V(110) on Y2Si2O7(111) (thortveitite structure) / ML-r²SCAN+rVV10 with HSE06 band edges / electron barrier: 1.81 eV
CuAu(101) on top of Ga2O3(11−20) (corundum type) / ML-r²SCAN+rVV10 with HSE06 band edges / electron barrier: 0.86 eV
Pd(001) on top of Li-terminated γ-LiAlO2-structured LiAlO2(101) / ML-r²SCAN+rVV10 with HSE06 band edges / electron barrier: 3.20 eV
Al(001) on top of B-type pentoxide-structured Nb2O5(110) / ML-r²SCAN+rVV10 with HSE06 band edges / electron barrier: 0.42 eV
Hf(0001) on top of In2O3(01−12) (corundum type) / ML-r²SCAN+rVV10 with HSE06 band edges / electron barrier: -0.60 eV
Re(0001) on top of matlockite-structured LaOCl(001) / ML-r²SCAN+rVV10 with HSE06 band edges / electron barrier: 1.70 eV
CuZn(110) on MgGa2O4(001) (spinel structure) / ML-r²SCAN+rVV10 with HSE06 band edges / electron barrier: 1.69 eV
Mo(110) on top of wurtzite-structured GaN(10−10) / ML-r²SCAN+rVV10 with HSE06 band edges / electron barrier: 1.13 eV